Approximate values: calculated results with some random noise added.

In the approximate HSE06 hybrid DFT description of Al on Sn's site next to F on O's site in rutile SnO2 (P42/mnm), the binding energy (neutral defects, positive = bound) is about 2.70 eV.
Approximate HSE06 hybrid DFT | a nearest-neighbor C_Si–As_Si pair in zinc blende Si₀.₅Ge₀.₅ (ordered alloy) (remark: C_Si(0) can rearrange into a lower defect) | binding energy (neutral defects, positive = bound) | -0.2 eV
For a nearest-neighbor Fᵢ–In_Ge pair in Ge, the binding energy (neutral defects, positive = bound) at the approximate HSE06 hybrid DFT level of theory is about 0.53 eV.
Q: What is the approximate HSE06 hybrid DFT binding energy (neutral defects, positive = bound) for a nearest-neighbor Fᵢ–Zn_Ga pair in GaN (remark: Zn_Ga–F_i can rearrange into a lower defect; F_i can rearrange into a lower defect)? A: about 1.6 eV.
The approximate HSE06 hybrid DFT binding energy (neutral defects, positive = bound) for a nearest-neighbor Fᵢ–Hf_In pair in c-In₂O₃ (remark: Hf_In–F_i can rearrange into a lower defect; F_i can rearrange into a lower defect) is about 2.30 eV.
Approximate HSE06 hybrid DFT | a nearest-neighbor F_O–Al_Ti pair in anatase TiO₂ (I4₁/amd) | binding energy (neutral defects, positive = bound) | 3.9 eV
Estimated binding energy (neutral defects, positive = bound) for Zn on Ga's site next to a vacancy of Ga in zinc-blende GaAs (F-43m) (remark: Zn_Ga–v_Ga(0) can rearrange into a lower defect; the host may rearrange around Zn_Ga–v_Ga(0); Zn_Ga–v_Ga can rearrange into a lower defect; v_Ga can rearrange into a lower defect) (approximate HSE06 hybrid DFT): -0.30 eV.
Density functional theory with approximate HSE06 hybrid DFT puts the binding energy (neutral defects, positive = bound) for a nearest-neighbor V_O–La_Hf pair in monoclinic ordered Hf₀.₅Zr₀.₅O₂ (Pc, ordered alloy) at about 4.0 eV.
In the approximate HSE06 hybrid DFT description of a nearest-neighbor Ta_W–Cl_Se pair in 2H-WSe₂, the binding energy (neutral defects, positive = bound) is about 1.69 eV.
Modelling a nearest-neighbor Cᵢ–Ge_Si pair in 4H-SiC with approximate HSE06 hybrid DFT, one finds that the binding energy (neutral defects, positive = bound) is -0.4 eV.
